Machine-learning estimates, not calculations

[ML-predicted r²SCAN+rVV10] Fm-3m Ir(100) on Pnma IrSi(101): work of interfacial separation = 4.8 J m⁻²
[ML-predicted r²SCAN+rVV10] bcc Cr(110)/half-Heusler HoNiSb(110) stack (remark: this method failed a lab check: work of separation): work of interfacial separation = 2.7 J m⁻²
[ML-predicted r²SCAN+rVV10] rock-salt TbAs(100)/rutile IrO2(101) stack: work of interfacial separation = 2.3 J m⁻²
[ML-predicted r²SCAN+rVV10] hexagonal C(0001)/cubic ScAuSn(110) stack (remark: this method failed a lab check: work of separation): work of interfacial separation = 0.5 J m⁻²